Estimates for ideal, clean interfaces

When Nb3Si2 (100) (P4/mbm) on Cu3Sn (001) (Pmmn) is calculated with ML-predicted r²SCAN+rVV10, the work of separation is 2.99 J/m².

When R-3m RbLuSe2(0001) on I-42d AgGaSe2(101) is calculated with ML-predicted r²SCAN+rVV10, the work of separation is 0.32 J/m².

When LaSb (100) (Fm-3m) on Pb (111) (Fm-3m) is calculated with ML-predicted r²SCAN+rVV10, the work of separation is 0.86 J/m².

We ran ML-predicted r²SCAN+rVV10 on ThNi2 (0001) (P6/mmm) on TiSi2 (001) (Cmcm) and found that its work of separation is 4.42 J/m².

We ran ML-predicted r²SCAN+rVV10 on HfC (100) (Fm-3m) on Hf2Ge (211) (I4/mcm) and found that its work of separation is 2.41 J/m².

When P63/mmc Ti2GaN(0001) on I-42d CuInS2(103) is calculated with ML-predicted r²SCAN+rVV10 (remark: this method failed a lab check: work of separation), the work of separation is 3.56 J/m².

We ran ML-predicted r²SCAN+rVV10 on Al (111) (Fm-3m) on LaSeF (10-10) (P63/mmc) (remark: this method failed a lab check: work of separation) and found that its work of separation is 0.45 J/m².

When Fm-3m K2PtCl6(100) on F-43m ZnSe(110) is calculated with ML-predicted r²SCAN+rVV10, the work of separation is 0.17 J/m².